amorphous Mg0.54Al0.44Si0.02O1.24
functional: ML-DFT-HSE06
remark: a learned potential made the glass
estimated band gap including tail states: 4.7 eV

amorphous Ge0.18As0.07Sb0.17Se0.58
functional: ML-r2SCAN+rVV10
remark: a learned potential made the glass
elastic modulus: 18 GPa

interface between Ti0.9Lu0.1O1.95 and Si3Ge
functional: ML-r2SCAN with hybrid band edges
remark: a learned potential made the glass; this method failed a lab check
ΔEc (Ti0.9Lu0.1O1.95 relative to Si3Ge): 0.4 eV

Ba5Ca5S4Se4Te2 (space group #4)
functional: ML-DFT-HSE06
estimated band gap Eg: 2.6 eV